These calculated values have been blurred a little, so none is exact.

Entry for a MgI2/CaFI van der Waals heterostructure (remark: this method failed a lab check: barrier for holes): approximate r2SCAN+rVV10 with HSE06 band edges valence band offset Ev(CaFI) − Ev(MgI2) = -0.22 eV.
For the pairing energy for EF at midgap (> 0 is attractive) of F on the O site paired with S on the O site in β-Ga2O3, approximate HSE yields 0.14 eV.
Density functional theory with approximate r²SCAN puts the segregation energy per defect for a Σ5(310) Cu grain boundary with O at interstitial sites 1 and 2 and C at interstitial site 3 at about -1.25 eV.
Using approximate HSE, we find that the pairing energy for (In_Ga-V_As) (q = -1) from In_Ga (q = 0) + V_As (q = -1) (> 0 is attractive) for In on the Ga site paired with the As vacancy in GaAs (remark: v_As can rearrange into a lower defect) is about 0.50 eV.
The pairing energy for EF at the VBM (> 0 is attractive) for Ga on Cd's site next to Na on Cd's site in zinc-blende CdTe (F-43m), according to approximate HSE, is -0.07 eV.
Method: approximate r²SCAN; property: energy required to form a vacancy; structure: diffusion of Ru-site Ti via Ru vacancies in Ru; value: 3.18 eV.
For a substitutional Au atom paired with a substitutional Te atom in Si, the E_rel (lowest found at r = 3.85 Å, q = -1, zero at the nearest pair) at the approximate r²SCAN level of theory is about 0.80 eV.
In the approximate r²SCAN description of the Ta(S) alloy at 450 K, the GB segregation energy at the energetically preferred site is -3.46 eV.
Approximate r2SCAN+rVV10 work of interfacial separation for Fm-3m LiI(110) on Pbam Pb3O4(100): about 0.42 J/m^2.
The entry for a film of InSbS3(001) on bixbyite-type Pr2O3(110) (remark: 4f levels left out) records the approximate r2SCAN+rVV10 with HSE06 band edges valence band offset Ev(InSbS3) − Ev(Pr2O3) as about 0.37 eV.
Approximate r2SCAN (Ansatz, on VASP's structure) | the indium dopant replacing silicon at film site 4, next to 6 Ti and 2 Si atoms, in sample 15 of an amorphous Ti0.50Si0.50 contact to silicon | bulk-to-site segregation energy | -1.1 eV
For a system consisting of O (interstitial) at the boundary between the GaP layer and the underlying Si(001) (1.69×10¹⁴ per cm²), the approximate r²SCAN change in the band offsets of GaP relative to Si is about 0.07 eV.
The short answer is that the approximate r²SCAN E_rel (lowest found at r = 2.52 Å, q = +1, zero at the nearest pair) for Al on C's site next to S on C's site in C (Fd-3m) is 0.33 eV.
Entry for Al interstitial migration in tetragonal HfSiO4 (I41/amd, #141, zircon-type, +1 charge state): approximate r²SCAN 3D migration barrier = 1.40 eV.
